ML estimates (not calculations):

According to ML-r²SCAN and HSE06, SrSnOSe (space group P2/c) has a high-frequency dielectric constant of 5.96. At the ML-r2SCAN meta-GGA level, the (110) face of RbCdInSe₃ (rubidium cadmium indium selenide) (space group C2/c) shows an ionization energy of 4.98 eV.